Surrogate-model predictions

Formula & Case & Method & Remark & Location of ε(0/-2) above the valence band edge [eV] \\
\hline
baddeleyite-type HfO2 & nearest-neighbor pair of an extra, interstitial fluorine atom and an extra, interstitial copper atom & estimated HSE06 & shallow levels aren't counted & 5.06 \\